Estimates, from a fitted model

Columns: ML-estimated bulk modulus [GPa]; ML-estimated room-temperature thermal conductivity [W/m·K]; ML-estimated ΔH_f [eV/atom]; ML-estimated Young's modulus [GPa]; ML-estimated volume per atom [Å^3]
Cs2MgF4 (space group Pnma, No. 62) | 30, 0.99, -3.38, 37, 19.8
Ir2Ag2Ca7 | 46, 27.1, -0.30, 51, 27
InSn2Te4 | 32, 1.24, -0.30, 41, 32
Sr3Y2ZnP6S22 | 33, 0.98, -1.09, 42, 23
Ti2Fe2O7 | 200, 5.8, -2.57, 220, 10.6
SnS1.58Se0.42 | 32, 3.50, -0.52, 52, 23
ErAsO4 | 140, 9.2, -2.72, 160, 12.8
ZnNa2O2 | 62, 4.48, -1.64, 79, 13.5
Ru2AgK4Br13 | 16, 0.493, -1.07, 17, 31
NiSiF6 | 40, 4.68, -2.97, 100, 11.1
VHoS4 (space group I41/amd, No. 141) | 65, 2.93, -1.41, 62, 22
Mo2GePt | 240, 9.0, -0.25, 230, 15.1
BiAgZn | 60, 20.3, -0.01, 43, 22
Ni4ZrP2 (space group P42/mnm, No. 136) | 200, 10.7, -0.81, 230, 12.3
Fe2.6Ga0.4O4 (space group Fd-3m) | 180, 5.9, -1.74, 170, 10.5
Fe4LaLiO8 | 140, 3.75, -2.18, 140, 11.6
HoS2 | 90, 2.59, -1.95, 120, 19.6
CoSnPt2 | 200, 25.2, -0.36, 170, 15.1
FeKBP2HO9 (space group P21/c, No. 14) | 58, 3.16, -2.29, 90, 11.7
Bi9Mn4Sr9 | 34, 1.18, -0.77, 50, 34
Rb3P (space group P63cm) | 14, 0.81, -0.35, 14, 41
Ru2Ti4O | 230, 5.1, -1.18, 220, 13.7
Zr4Pd3 | 130, 10.3, -0.62, 110, 19.1
Rh2YbP2 | 160, 16.0, -1.10, 180, 15.3
vacancy-ordered double perovskite PdK2Br6 | 16, 0.77, -1.12, 18, 30
MgClF | 50, 5.9, -3.04, 73, 16.2
Rb2Ca(CO3)2 | 45, 1.60, -2.23, 58, 14.8
Si6Mo | 150, 18.9, -0.19, 290, 14.7
La0.56Ca0.44MnO3 | 160, 9.1, -2.81, 190, 11.3
Rh2B | 250, 20.0, -0.26, 200, 11.4
P0.58Fe3S0.42 | 150, 3.89, -0.29, 170, 11.9
Tm2Ru2O7 | 200, 3.56, -2.52, 220, 11.7